Estimated by a model fitted to DFT

compound & space group & case & functional & remark & result \\
\hline
m-hafnia & - & complex formed by a vacancy on the oxygen sublattice and cobalt at an interstitial site & estimated HSE & - & association energy (isolated defects minus complex) for neutral pair from neutral constituents 0.98 eV \\
GaN (gallium nitride) & - & complex formed by a carbon-for-nitrogen substitution and a copper-for-gallium substitution & ML-estimated HSE & - & association energy (isolated defects minus complex) for (C_N-Cu_Ga)²⁺ from C_N⁺ + Cu_Ga⁰ + h⁺ 3.4 eV \\
Al2O3 (aluminum oxide) & R-3c & diffusion of interstitial zinc, corundum, charge state 0 & ML-estimated r²SCAN & - & migration barrier 1.47 eV \\
diamond cubic Si & Fd-3m & Ag on Si's site next to interstitial Ni & ML-estimated HSE & shallow levels aren't counted & charge-state transition level (0/+) under the CBM 0.94 eV \\
cassiterite (tin dioxide) & - & complex formed by a zinc-for-tin substitution and iron at an interstitial site & estimated HSE & shallow levels aren't counted & charge-state transition level (+/2+) referenced to the VBM 0.32 eV \\
Ge (germanium) & - & diffusion of interstitial manganese, charge state +1 & ML-r²SCAN & - & migration barrier 0.34 eV \\
MgO (magnesium oxide) & - & complex formed by a vacancy on the magnesium sublattice and nickel at an interstitial site & ML-predicted HSE & - & association energy (isolated defects minus complex) for (V_Mg-Ni_i)²⁻ from V_Mg²⁻ + Ni_i⁰ 1.01 eV \\
β-Ga2O3 & C2/m & Sr on Ga's site next to interstitial Ga & ML-HSE & - & association energy (isolated defects minus complex) for Fermi level at the host's own trapped hole's level 0.69 eV \\
AlN (aluminum nitride) & - & diffusion of interstitial hafnium, charge state +1 & ML-predicted r²SCAN & - & migration barrier 1.77 eV \\
ZrO2 (zirconium dioxide) & P4_2/nmc & diffusion of interstitial sulfur, tetragonal, charge state +2 & ML-estimated r²SCAN & - & migration barrier 1.36 eV \\
GaSb (gallium antimonide) & - & complex formed by a nitrogen-for-antimony substitution and a tin-for-gallium substitution & ML-predicted HSE & - & association energy (isolated defects minus complex) for (N_Sb-Sn_Ga)⁰ from N_Sb⁰ + Sn_Ga⁺ + e⁻ 0.3 eV \\
HfSiO4 & I41/amd & C on Si's site next to interstitial H & estimated HSE & - & association energy (isolated defects minus complex) for (C_Si-H_i)⁺ from C_Si⁰ + H_i⁺ 1.17 eV \\